* holmium rhodium silicide HoRhSi (Pnma), (100) surface plane: ML-DFT-r2SCAN surface energy 1.78 J/m²
* Sc<sub>2</sub>VAg<sub>6</sub>P<sub>5</sub>O<sub>21</sub> (P-1): ML-DFT-r2SCAN mean electron mass 21.4 electron masses
* amorphous 50.8La<sub>2</sub>O<sub>3</sub>-18.6Al<sub>2</sub>O<sub>3</sub>-30.5SiO<sub>2</sub> (mol%): ML-DFT-r2SCAN (remark: a learned potential made the glass) formation energy -3.46 eV/atom
* Fm-3m Ag(111) on R-3m NaInSe2(01-12): ML-r²SCAN+rVV10 with HSE06 band edges (remark: this method failed a lab check) electron barrier 0.14 eV
* La2Sc6Ta2Se2O21 (Pmn21): ML-DFT-HSE06 electronic permittivity 4.27
* Mg6Sc6W3N16 (R-3m), (10-11) surface: ML-DFT-r2SCAN surface energy 1.78 J/m²
* calcium lead sulfide Ca<sub>4</sub>PbS<sub>5</sub> (C2/m), 300 K: ML-DFT-r2SCAN isotopically pure lattice thermal conductivity 3.6 W/(m K)
* amorphous 62.1In<sub>2</sub>O<sub>3</sub>-27.6SiO<sub>2</sub>-10.3Al<sub>2</sub>O<sub>3</sub> (mol%): ML-r²SCAN+rVV10 (remark: a learned potential made the glass) formation energy -2.16 eV/atom
* indium tantalum selenide In<sub>3</sub>TaSe<sub>4</sub> (I-43m): ML-r²SCAN+rVV10 shear modulus 6.9 GPa
* a-Ge<sub>18</sub>Sb<sub>22</sub>Te<sub>53</sub>Se<sub>7</sub>: ML-r²SCAN+rVV10 (remark: a learned potential made the glass) density 5.60 g/cm³
* RbPtRh intermetallic (Cmce), neutral missing Pt atom, Pt-rich growth conditions: ML-DFT-r2SCAN defect formation energy 1.68 eV
* Ge<sub>0.9375</sub>Sn<sub>0.0625</sub>/Si<sub>0.9375</sub>Ge<sub>0.0625</sub> heterostructure, pseudomorphic on Si(110): ML-HSE06 with spin–orbit coupling (remark: this method failed a lab check) hole barrier from the first layer into the second 1.16 eV
* Cs<sub>2</sub>RhOCl<sub>5</sub> (Cmcm): ML-DFT-r2SCAN hole mass 10.4 m_e
* rubidium manganese sulfide Rb<sub>3</sub>MnS<sub>3</sub> (P2<sub>1</sub>/c): ML-r²SCAN+rVV10 bulk modulus 22.2 GPa
* Na<sub>3</sub>B<sub>6</sub>O<sub>10</sub>Br (Pnma), (210) surface plane: ML-DFT-r2SCAN surface energy 0.61 J/m²
* Hf2Cu (I4/mmm), Cu and Hf on each other's sites, charge: 0: ML-DFT-r2SCAN energy to exchange two nearby atoms 2.62 eV